Estimated by a model fitted to DFT

Compound	Theory	Remark	Work of separation [J/m²]
hexagonal V2AlC (0001) on cubic Mo3Si (100)	estimated r²SCAN+rVV10	-	5.2
cubic V3Sn (100) on rhombohedral ZnTiO3 (10-14)	estimated r²SCAN+rVV10	this method failed a lab check: work of separation	2
P6/mmm NbAu2(10-10) on P4/mbm V3B2(110)	estimated r²SCAN+rVV10	-	5.3
orthorhombic Cr3C2 (100) on trigonal La2O2S (01-11)	estimated r²SCAN+rVV10	this method failed a lab check: work of separation	1.8